Properties predicted by machine learning for possibly hypothetical materials (not first-principles results):

With ML-r2SCAN, we obtain for CsLuMg6Se8 [R-3m] (temperature: 300) a κL (avg., isotopically pure, 300 K, r2SCAN-BTE) of 5.2 W/m·K.